Estimates for ideal, clean interfaces

P-3m1 Sb2Te(0001) on Pna21 ZnSiN2(010) / surrogate r2SCAN+rVV10 (remark: this method failed a lab check: work of separation) / work of separation: 0.61 J/m²
Ag(111) grown on TbZn(110) / surrogate r2SCAN+rVV10 / work of separation: 2.16 J/m²
LaZn(111) grown on PdSb2(111) / surrogate r2SCAN+rVV10 / work of separation: 2.91 J/m²
Pmc21 ScAlN2(110) [wurtzite (10-10)] on F-43m AlAs(110) / surrogate r2SCAN+rVV10 / work of separation: 1.24 J/m²